Estimates for ideal, clean interfaces

Within estimated r2SCAN+rVV10, a hexagonal AuSn (10-10)/orthorhombic BaZnF4 (010) junction (remark: this method failed a lab check: work of separation) is found to have a W_sep of 0.4 J m⁻².
Within estimated r2SCAN+rVV10, Rh (111)/rock salt-structured HfC (110) (remark: this method has passed no lab check, and failed one on pairs that react) is found to have a W_sep of 5.12 J m⁻².
Within estimated r2SCAN+rVV10, an orthorhombic PtGe2 (010)/NaCl-type PaAs (100) junction is found to have a W_sep of 1.92 J m⁻².
P-4m2 Si3Ge(110) [diamond structure (100)] on P4/nmm SnO(001) was studied in estimated r2SCAN+rVV10, where its W_sep equals 0.96 J m⁻².
Pm-3m FeNi3(100) on Fm-3m YSb(100) was studied in estimated r2SCAN+rVV10, where its W_sep equals 2.43 J m⁻².
Within estimated r2SCAN+rVV10, Fm-3m Cu(111) on Immm V3B4(110) is found to have a W_sep of 3.79 J m⁻².
a hexagonal SrPd5 (11-21)/orthorhombic PbBr2 (001) junction was studied in estimated r2SCAN+rVV10 (remark: this method failed a lab check: work of separation), where its W_sep equals 1.08 J m⁻².
Within estimated r2SCAN+rVV10, a body-centered cubic Ta (111)/D03 LaMg3 (111) junction is found to have a W_sep of 2.89 J m⁻².
I4/mmm TaNi2(001) on P63/mmc Ho(0001) was studied in estimated r2SCAN+rVV10, where its W_sep equals 3.95 J m⁻².
R-3m KLuS2(0001) on P-3m1 TiS2(0001) was studied in estimated r2SCAN+rVV10, where its W_sep equals 0.41 J m⁻².
Im-3m Mo(111) on Pnma Ni2Si(101) was studied in estimated r2SCAN+rVV10, where its W_sep equals 4.14 J m⁻².
Be (0001)/Zr-ended aluminium diboride-structured ZrB2 (0001) was studied in estimated r2SCAN+rVV10 (remark: this method has passed no lab check, and failed one on pairs that react), where its W_sep equals 3.95 J m⁻².
Within estimated r2SCAN+rVV10, a cubic LuMg (110)/β-Ta2N (0001) junction is found to have a W_sep of 3.84 J m⁻².
Within estimated r2SCAN+rVV10, V (110)/Sc-ended aluminium diboride-structured ScB2 (11−21) (remark: this method has passed no lab check, and failed one on pairs that react) is found to have a W_sep of 3.15 J m⁻².
Within estimated r2SCAN+rVV10, an α-Li2O (111)/cubic CoCr2O4 (110) junction is found to have a W_sep of 1.14 J m⁻².
a cubic Pd3Sn (110)/cubic GaAs (110) junction was studied in estimated r2SCAN+rVV10 (remark: this method failed a lab check: work of separation), where its W_sep equals 1.91 J m⁻².
Pnma IrSi(101) on Pm-3m HoTl(110) was studied in estimated r2SCAN+rVV10, where its W_sep equals 2.77 J m⁻².
Within estimated r2SCAN+rVV10, a tetragonal Ir3Si (101)/trigonal TiSe2 (0001) junction is found to have a W_sep of 1.35 J m⁻².
a rhombohedral LaCuO2 (01-12)/cubic TiNiSn (100) junction was studied in estimated r2SCAN+rVV10, where its W_sep equals 1.42 J m⁻².
a tetragonal MoSi2 (110)/cubic ScAs (100) junction was studied in estimated r2SCAN+rVV10, where its W_sep equals 2.08 J m⁻².
Within estimated r2SCAN+rVV10, a cubic FeCo (110)/orthorhombic ScSi (111) junction is found to have a W_sep of 3.3 J m⁻².
a body-centered cubic V (110)/tetragonal Nb5Te4 (100) junction was studied in estimated r2SCAN+rVV10, where its W_sep equals 2.2 J m⁻².
Within estimated r2SCAN+rVV10, a L12 NbRh3 (100)/cubic LaZn (110) junction is found to have a W_sep of 3.82 J m⁻².
a bct In (110)/tetragonal SrMoO4 (001) junction was studied in estimated r2SCAN+rVV10 (remark: this method failed a lab check: work of separation), where its W_sep equals 0.36 J m⁻².
Within estimated r2SCAN+rVV10, an orthorhombic BaZnOS (110)/cubic ScPtSb (110) junction is found to have a W_sep of 1.45 J m⁻².
Within estimated r2SCAN+rVV10, a cubic LaSb (100)/hexagonal Dy (10-11) junction is found to have a W_sep of 1.53 J m⁻².
Within estimated r2SCAN+rVV10, Pm-3m LaZn(111) on C2/m MgV2O6(001) (remark: this method failed a lab check: work of separation) is found to have a W_sep of 2.26 J m⁻².
a CuAu-I-type MnPt (001)/cubic ZnS (100) junction was studied in estimated r2SCAN+rVV10 (remark: this method failed a lab check: work of separation), where its W_sep equals 1.95 J m⁻².
Within estimated r2SCAN+rVV10, a cubic Mo3Si (100)/hexagonal Pm (0001) junction is found to have a W_sep of 3.13 J m⁻².
a tetragonal InGaAs2 (001) [zincblende (100)]/cubic CrN (100) junction was studied in estimated r2SCAN+rVV10, where its W_sep equals 1.2 J m⁻².
Within estimated r2SCAN+rVV10, a hexagonal CuS (0001)/hexagonal LiPd (0001) junction is found to have a W_sep of 2.75 J m⁻².
a D8m W5Si3 (110)/t-HfO2 (101) junction was studied in estimated r2SCAN+rVV10 (remark: this method failed a lab check: work of separation), where its W_sep equals 1.54 J m⁻².